Properties predicted by machine learning for possibly hypothetical materials

Task: estimate the ML-r²SCAN result for F7ScSi (C2, no. 5).
Answer: E_coh 5.5 eV atom⁻¹